Learned estimates of DFT results for known or invented materials (not first-principles results).

With an ML model of a dielectric-dependent hybrid+SOC, we obtain for the interface of Ba₀.₅Pb₀.₅Ti₀.₅Ge₀.₅O₃ with KNbO₃ (substrate: GdScO₃(001)) (remark: this method failed a lab check) a conduction-band offset (KNbO₃ minus Ba₀.₅Pb₀.₅Ti₀.₅Ge₀.₅O₃) of -1.35 eV. With ML-r2SCAN meta-GGA, we obtain for PdZrAu2S2 (P-3m1) a ΔEf of -0.69 eV atom⁻¹.